Q: What does ML-r2SCAN give for an Y₂BiTe(101̄2) slab (space group P6₃/mmc)?
A: The E_surf is 0.80 J/m^2.

Q: What does ML-r2SCAN give for a BiGaO₃(100) slab (space group Pnma)?
A: The E_surf is 0.85 J/m^2.

Task: estimate the ML-r2SCAN result for a Co₅Ga₄Sb₂(010) slab (space group C2/m).
Answer: E_surf 1.04 J/m^2

Task: estimate the ML-r2SCAN result for a FeNiPt₂(212) slab (space group P4/mmm).
Answer: E_surf 2.19 J/m^2

Q: What does ML-r2SCAN give for a NbIrGe(110) slab (space group F4̄3m)?
A: The E_surf is 2.51 J/m^2.

Q: What does ML-r2SCAN give for a Sr₃As₄(100) slab (space group Fdd2)?
A: The E_surf is 0.57 J/m^2.

Q: What does ML-r2SCAN+rVV10 give for a SrZnTe₂(320) slab (space group Pna2₁)?
A: The E_surf is 0.41 J/m^2.

Q: What does ML-r2SCAN give for a Ba₂Ag₇Ga₂(100) slab (space group C2/m)?
A: The E_surf is 0.67 J/m^2.